Predictions of a model fitted to DFT for known or invented materials

Calculations on the junction between Ge₀.₈₇₅Si₀.₁₂₅ and Ge₀.₆₂₅Si₀.₃₇₅, coherently strained to (001)-oriented Si₀.₆₈₇₅Ge₀.₃₁₂₅ with ML-HSE06 with spin–orbit coupling (remark: this method failed a lab check) yield a conduction band offset of Si₀.₃₇₅Ge₀.₆₂₅ with respect to Si₀.₁₂₅Ge₀.₈₇₅ of -0.1 eV.
With ML-HSE06 with spin–orbit coupling, we obtain for the junction between In₀.₃₁₂₅Ga₀.₆₈₇₅As₀.₇₅Sb₀.₂₅ and Al₀.₁₂₅Ga₀.₈₇₅As₀.₅₆₂₅Sb₀.₄₃₇₅, coherently strained to (001)-oriented GaSb (remark: this method failed a lab check) a conduction band offset of Al₀.₁₂₅Ga₀.₈₇₅As₀.₅₆₂₅Sb₀.₄₃₇₅ with respect to In₀.₃₁₂₅Ga₀.₆₈₇₅As₀.₇₅Sb₀.₂₅ of 0.3 eV.
Calculations on the junction between Al₀.₅In₀.₅As and GaAs, coherently strained to (001)-oriented GaAs with ML-HSE06 with spin–orbit coupling (remark: this method failed a lab check) yield a conduction band offset of GaAs with respect to In₀.₅Al₀.₅As of -0.1 eV.
With ML-HSE06 with spin–orbit coupling, we obtain for the junction between ZnTe and CdS, coherently strained to (001)-oriented GaSb (remark: this method failed a lab check) a conduction band offset of CdS with respect to ZnTe of -1.3 eV.
Calculations on CdS0.375Se0.5625Te0.0625/ZnTe on GaSb(110) with ML-HSE06 with spin–orbit coupling (remark: this method failed a lab check) yield a conduction band offset of ZnTe with respect to CdS₀.₃₇₅Se₀.₅₆₂₅Te₀.₀₆₂₅ of 1.4 eV.
Calculations on the junction between In₀.₃₇₅Ga₀.₆₂₅As₀.₄₃₇₅P₀.₅₆₂₅ and ZnS₀.₅Se₀.₄₃₇₅Te₀.₀₆₂₅, coherently strained to (001)-oriented InP with ML-HSE06 with spin–orbit coupling (remark: this method failed a lab check) yield a conduction band offset of ZnS₀.₅Se₀.₄₃₇₅Te₀.₀₆₂₅ with respect to In₀.₃₇₅Ga₀.₆₂₅As₀.₄₃₇₅P₀.₅₆₂₅ of 0.3 eV.
With ML-HSE06 with spin–orbit coupling, we obtain for the junction between Al₀.₁₂₅Ga₀.₈₇₅As₀.₃₇₅Sb₀.₆₂₅ and Sn₀.₁₂₅Ge₀.₈₇₅, coherently strained to (110)-oriented Si₀.₇₅Ge₀.₂₅ (remark: this method failed a lab check) a conduction band offset of Ge₀.₈₇₅Sn₀.₁₂₅ with respect to Al₀.₁₂₅Ga₀.₈₇₅As₀.₃₇₅Sb₀.₆₂₅ of -0.2 eV.
Calculations on the junction between Al₀.₀₆₂₅Ga₀.₉₃₇₅As₀.₄₃₇₅Sb₀.₅₆₂₅ and Ga₀.₈₁₂₅In₀.₁₈₇₅Sb, coherently strained to (110)-oriented InP with ML-HSE06 with spin–orbit coupling (remark: this method failed a lab check) yield a conduction band offset of In₀.₁₈₇₅Ga₀.₈₁₂₅Sb with respect to Al₀.₀₆₂₅Ga₀.₉₃₇₅As₀.₄₃₇₅Sb₀.₅₆₂₅ of 0.0 eV.
With ML-HSE06 with spin–orbit coupling, we obtain for In0.0625Ga0.9375As0.625Sb0.375/GaAs0.5Sb0.5 on In0.25Ga0.75As(001) (remark: this method failed a lab check) a conduction band offset of GaAs₀.₅Sb₀.₅ with respect to In₀.₀₆₂₅Ga₀.₉₃₇₅As₀.₆₂₅Sb₀.₃₇₅ of 0.1 eV.
With ML-HSE06 with spin–orbit coupling, we obtain for GaAs0.375Sb0.625/GaSb on InAs(001) (remark: this method failed a lab check) a conduction band offset of GaSb with respect to GaAs₀.₃₇₅Sb₀.₆₂₅ of 0.4 eV.
Calculations on In0.5625Al0.125Ga0.3125Sb/Hg0.75Cd0.25Te on InP(110) with ML-HSE06 with spin–orbit coupling (remark: this method failed a lab check) yield a conduction band offset of Hg₀.₇₅Cd₀.₂₅Te with respect to In₀.₅₆₂₅Al₀.₁₂₅Ga₀.₃₁₂₅Sb of -0.5 eV.
Calculations on InSb/In0.5625Ga0.4375As0.125Sb0.875 on AlSb(110) with ML-HSE06 with spin–orbit coupling (remark: this method failed a lab check) yield a conduction band offset of In₀.₅₆₂₅Ga₀.₄₃₇₅As₀.₁₂₅Sb₀.₈₇₅ with respect to InSb of -0.2 eV.
With ML-HSE06 with spin–orbit coupling, we obtain for In0.75Ga0.25P/Zn0.9375Mg0.0625S0.1875Se0.8125 on Ge(001) (remark: this method failed a lab check) a conduction band offset of Zn₀.₉₃₇₅Mg₀.₀₆₂₅S₀.₁₈₇₅Se₀.₈₁₂₅ with respect to In₀.₇₅Ga₀.₂₅P of 0.2 eV.
With ML-HSE06 with spin–orbit coupling, we obtain for AlAs0.125P0.875/Al0.4375Ga0.5625As on GaP0.375Sb0.625(001) (remark: this method failed a lab check) a conduction band offset of Al₀.₄₃₇₅Ga₀.₅₆₂₅As with respect to AlAs₀.₁₂₅P₀.₈₇₅ of 0.4 eV.
Calculations on the junction between InP and MgS, coherently strained to (001)-oriented InSb with ML-HSE06 with spin–orbit coupling (remark: this method failed a lab check) yield a conduction band offset of MgS with respect to InP of 1.0 eV.
With ML-HSE06 with spin–orbit coupling, we obtain for the junction between Al₀.₁₂₅In₀.₈₇₅As and Al₀.₆₈₇₅In₀.₃₁₂₅As, coherently strained to (001)-oriented In₀.₈₇₅Al₀.₁₂₅P (remark: this method failed a lab check) a conduction band offset of In₀.₃₁₂₅Al₀.₆₈₇₅As with respect to In₀.₈₇₅Al₀.₁₂₅As of 0.8 eV.